Estimates for ideal, clean interfaces

crystal	method	remark	work of separation [J/m²]
TiIr3 (110) [Pm-3m]/Li3N (10-10) [P6/mmm] junction	surrogate r2SCAN+rVV10	this method failed a lab check: work of separation	2.66
MnIr (110) [P4/mmm]/BeO (10-10) [P63mc] junction	surrogate r2SCAN+rVV10	this method failed a lab check: work of separation	1.42
SrNbO3 (010) [Pnma]/IrGe (001) [Pnma] junction	surrogate r2SCAN+rVV10	-	1.86
R-3m BaSiF6(11-20) on R-3m RbTbSe2(10-14)	surrogate r2SCAN+rVV10	-	0.37
SrNb4O6 (001) [P4/mmm]/SiC2N4 (100) [Pn-3m] junction	surrogate r2SCAN+rVV10	this method failed a lab check: work of separation	1.55
LaMg2 (111) [Fd-3m]/Cu2ZnSiTe4 (103) [I-42m] junction	surrogate r2SCAN+rVV10	this method failed a lab check: work of separation	2.16
R32 Ni3S2(10-11) on C2/c CaAl4O7(100)	surrogate r2SCAN+rVV10	this method failed a lab check: work of separation	0.49
Sr (0001) [P63/mmc]/CaCrO4 (100) [I41/amd] junction	surrogate r2SCAN+rVV10	this method failed a lab check: work of separation	2.5